Neural-network predictions for possibly hypothetical materials:

With ML-RPBE, we obtain for the (0 0 1) TbCoTiH surface in P4/nmm an adsorption energy of C by RPBE of 1.8 eV.

With an ML model of the study of adsorption in HSE06 (starting from r2SCAN's structures), we obtain for the (11-23) Tc3N2 surface in R-3m an adsorption energy of O by HSE06 of -0.7 eV.

With ML-r2SCAN, we obtain for the (1 1 0) Ir2Be2Zn surface in I4/mmm an adsorption energy of OH by r2SCAN of -0.8 eV.

With ML-RPBE, we obtain for the (0 0 1) Ti2Pt9Sn surface in P4/mmm an adsorption energy of HCOO by RPBE of -0.8 eV.

With ML-r2SCAN, we obtain for the (001) surface of Ce2SbO2 in Pmm2 an adsorption energy of CO by r2SCAN of -0.9 eV.

With ML-RPBE, we obtain for the (0 0 1) Cu12NiSi3 surface in Pmmm an adsorption energy of OH by RPBE of 0.0 eV.

With ML-r2SCAN, we obtain for the (0 1 0) YHfCo6Ta4 surface in Pmmm an adsorption energy of N by r2SCAN of -2.3 eV.

With ML-RPBE, we obtain for the (2 1 0) MgZrIrGa surface in F-43m an adsorption energy of HCOO by RPBE of -2.7 eV.

Calculations on the (0 0 1) TaSbO5 surface in P4/n with an ML model of the study of adsorption in HSE06+D4 (starting from r2SCAN's structures) yield an adsorption energy of OH by HSE06+D4 of 2.0 eV.

Calculations on the (0 0 1) YTh2SrSi4 surface in Fdd2 with ML-RPBE yield an adsorption energy of N by RPBE of -1.4 eV.

Calculations on the (1 1 3) ZrFePd6 surface in P4/mmm with ML-r2SCAN yield an adsorption energy of F by r2SCAN of -1.6 eV.

Calculations on the (211) surface of Co2TiSi2 in P4/mbm with an ML model of the study of adsorption in HSE06+D4 (starting from r2SCAN's structures) yield an adsorption energy of OH by HSE06+D4 of -1.6 eV.

Calculations on the (11-20) Ge3TeS2 surface in P3m1 with an ML model of the study of adsorption in HSE06+D4 (starting from r2SCAN+rVV10's structures) yield an adsorption energy of O by HSE06+D4 of 1.0 eV.

With ML-r2SCAN, we obtain for the (221) surface of YPt3S4 in Pm-3n an adsorption energy of O by r2SCAN of 0.5 eV.

Calculations on the (010) surface of Mo5ReAsTe7 in P-1 with ML-RPBE yield an adsorption energy of OH by RPBE of 0.2 eV.

With an ML model of the study of adsorption in HSE06 (starting from r2SCAN's structures), we obtain for the (1 0 2) Hf3CP2 surface in P-4m2 an adsorption energy of H by HSE06 of -0.7 eV.

Calculations on the (2 1 1) Sc3Al2 surface in P4/mbm with ML-RPBE yield an adsorption energy of N by RPBE of -2.8 eV.

With ML-RPBE, we obtain for the (10-11) vanadium diphosphide surface in P6/mmm an adsorption energy of H by RPBE of -0.1 eV.

With an ML model of the study of adsorption in HSE06 (starting from r2SCAN's structures), we obtain for the (10-10) Zr5AuSb3 surface in P6_3/mcm an adsorption energy of OH by HSE06 of -2.1 eV.

With ML-RPBE, we obtain for the (1 0 0) Tb2Nb3Sn4 surface in P2_1/c an adsorption energy of CO by RPBE of -1.7 eV.

With ML-RPBE, we obtain for the (111) surface of InSn2Si4Te8 in P-1 an adsorption energy of OH by RPBE of -0.3 eV.

With ML-RPBE, we obtain for the (001) surface of La3Mg7In4 in C2/m an adsorption energy of H by RPBE of -0.6 eV.

With ML-RPBE, we obtain for the (1 1 0) triiron aluminide surface in Fm-3m an adsorption energy of OH by RPBE of -0.6 eV.

Calculations on the (1 0 0) LaZr3C4 surface in I4/mmm with an ML model of the study of adsorption in HSE06 (starting from r2SCAN's structures) yield an adsorption energy of S by HSE06 of -2.5 eV.

Calculations on the (120) surface of MgSnO3 in Pnma with an ML model of the study of adsorption in HSE06 (starting from r2SCAN's structures) yield an adsorption energy of F by HSE06 of 0.3 eV.

Calculations on the (1 1 0) MgIrAgIn surface in F-43m with an ML model of the study of adsorption in HSE06+D4 (starting from r2SCAN's structures) yield an adsorption energy of H by HSE06+D4 of -0.8 eV.

Calculations on the (0 0 1) In2Al3As5 surface in Imm2 with an ML model of the study of adsorption in HSE06 (starting from r2SCAN+rVV10's structures) yield an adsorption energy of S by HSE06 of 0.0 eV.

Calculations on the (3 3 1) Rh2ReSi surface in Fm-3m with an ML model of the study of adsorption in HSE06 (starting from r2SCAN's structures) yield an adsorption energy of H2O by HSE06 of -0.5 eV.

Calculations on the (0 0 1) AuSnIrSe3 surface in Cmcm with an ML model of the study of adsorption in HSE06+D4 (starting from r2SCAN's structures) yield an adsorption energy of F by HSE06+D4 of 0.0 eV.

With ML-RPBE, we obtain for the (11-20) BaPtCu surface in P-6m2 an adsorption energy of H by RPBE of -0.4 eV.

Calculations on the (1 0 0) Ta2WCr2Si4 surface in C2/m with ML-RPBE yield an adsorption energy of O by RPBE of -1.3 eV.

Calculations on the (0 1 0) Ti2NbPtN surface in Ama2 with ML-r2SCAN yield an adsorption energy of N by r2SCAN of -2.3 eV.